CrGeSe4 (#12) by ML-r2SCAN+rVV10 (remark: without LO-TO splitting) → top zone-centre optical mode 289 cm-1
Zn0.08As0.61Sb0.07Te0.24 glass by ML-r2SCAN with HSE06's shift (remark: a learned potential made the glass; this method failed a lab check) → predicted band gap energy by the Tauc method 0.64 eV
Pa-3 RuTe2(100) on Pm-3m BaSnO3(100) by ML-r2SCAN+rVV10 with HSE06 band edges → valence band offset E_v(RuTe2) − E_v(BaSnO3) 0.85 eV
monolayer phosphorene on Co(10-10) by ML-r2SCAN+rVV10 → work of adhesion W_adh for rigid separation 3.82 J/m^2
amorphous Fe69B21Zr10 by ML-r2SCAN (remark: a learned potential made the glass; the modulus is about 15% above a fully relaxed glass's) → Young's modulus 159 GPa
Mg2Ag4Ti (#139) by ML-r2SCAN → intrinsic resistivity at 300 K 20.0 μΩ cm
silicon aluminum barium yttrium oxynitride glass (Al/(Si+Al+Ba+Y) = 0.19, Ba/(Si+Al+Ba+Y) = 0.1, Y/(Si+Al+Ba+Y) = 0.09, N/(N+O) = 0.07) by ML-r2SCAN with HSE06's shift (remark: a learned potential made the glass; this method failed a lab check) → predicted band gap energy by the Tauc method 6.02 eV
Cs2SbF5 (#63) by ML-r2SCAN0 → ΔE_f -2.88 eV atom⁻¹